This document contains no calculations or measurements, only machine-learned estimates of what each named method would give. Some random noise has been added.

For the interfacial segregation energy for the Be_Si substitutional defect at an interface site in the Hf5Si3/Si(111) stack (remark: an idealized interface), the estimated r2SCAN value is -1.4 eV.
[estimated r2SCAN] The dopant segregation energy (best interface site relative to the semiconductor interior, negative if the interface is preferred) for one Ge atom in place of a host Si atom at the plane of contact between HfRh3 and Si(111) (remark: an idealized interface) is 0.0 eV.
For the Ta2Si/Si(001) heterointerface hosting interstitial Ag (remark: an idealized interface), we find the estimated r2SCAN segregation energy per atom (most stable interface position minus a position inside the semiconductor) to be about -1.11 eV.
For the interfacial dopant segregation energy for substitutional Te placed at the GdSi-on-Ge(001) interface (remark: an idealized interface), the estimated r2SCAN value is about -4.0 eV.
The dopant segregation energy that estimated r2SCAN assigns to the Mo2B (relaxed from COD 1511240)/Si(001) interface with the Ru_i defect (remark: an idealized interface) is -2.9 eV.
The estimated r2SCAN segregation energy (dopant energy at the best interface site minus that inside the semiconductor) for CoSi2 (fluorite type) on Ge(111) with an interstitial N atom at the interface (remark: an idealized interface) is -1.30 eV.
For In substituting for Ge located at the Ge(110)/TiSi (FeB type) boundary (remark: an idealized interface), the segregation energy (negative when the best interface site is more stable than a site inside the semiconductor) at the estimated r2SCAN level of theory is -0.9 eV.
When one Zn atom in place of a host Si atom at the interface that Si(001) forms with Mo3Ge (remark: an idealized interface) is treated with estimated r2SCAN, the segregation energy (negative when the best interface site is more stable than a site inside the semiconductor) is -1.8 eV.
In estimated r2SCAN, the interface segregation energy (referenced to the dopant inside the semiconductor, negative if the best interface site attracts it) associated with Ti at an interstitial site at the boundary between Si(001) and a film of amorphous Zr0.9Y0.1O1.95 (remark: an idealized interface; a learned potential made the glass) is -0.03 eV.
In the estimated r2SCAN description of a single Cl interstitial at the interface of Gd on SiGe(001) (remark: an idealized interface), the segregation energy (energy change on moving the dopant from inside the semiconductor to its most stable interface site) is -7.5 eV.
For a system consisting of Sn substituting for Si at the Si(110) face beneath a layer of In (remark: an idealized interface), the estimated r2SCAN segregation energy per dopant atom is about -0.6 eV.
Method: estimated r2SCAN; property: segregation energy (dopant energy at the best interface site minus that inside the semiconductor); structure: the Cl_i defect at the Si(001) face beneath a layer of Zn (remark: an idealized interface); value: -4.3 eV.
Applied to an interface between ZrVSi (relaxed from COD 9008332) and Si(110) containing interstitial Li (remark: an idealized interface), estimated r2SCAN gives the interfacial dopant segregation energy as about -0.5 eV.
